Crystal & Space group & Theory & Predicted band gap [eV] \\
\hline
FeAl15Sb12As4 & R3m & ML-DFT-HSE06 & 0.8 \\
As$_{2}$Se$_{2}$S & No. 160 & ML-DFT-HSE06 & 1.1 \\
Cs$_{2}$In$_{3}$Th$_{4}$ intermetallic & No. 180 & ML-DFT-HSE06 & 0.0 \\
LiLaGaNbO4 & C2/m & ML-DFT-HSE06 & 1.3 \\
AuF4 & Cmmm & ML-DFT-HSE06 & 1.6 \\
Zn4Be6Zr3Si7N20 & Pm & an ML model of an optimally tuned hybrid with spin-orbit coupling & 3.5 \\
CuGa17Sb6S36 & Pm & ML-HSEsol & 2.0 \\
Pd$_{5}$Te$_{4}$ (palladium telluride) & No. 87 & ML-DFT-HSE06 & 0.0 \\